props['Si0.97Ge0.03C']['ML-estimated low-frequency dielectric constant'] = '10'